Machine-learning estimates, not calculations

According to estimated r2SCAN+rVV10, a Zr₃GeO₈ (001)/K₂PtS₂ (001) junction has a work of separation of 0.59 J/m².
At the estimated r2SCAN+rVV10 level, a Ga₂AsP (112) [zincblende (110)]/CsCl (110) junction shows a work of separation of 0.3 J/m².
At the estimated r2SCAN+rVV10 level, a hexagonal C (0001)/NaInSe₂ (11-20) junction (remark: this method failed a lab check: work of separation) shows a work of separation of 0.23 J/m².
At the estimated r2SCAN+rVV10 level, a NbIr (110)/ThNi₂ (10-10) junction shows a work of separation of 4.7 J/m².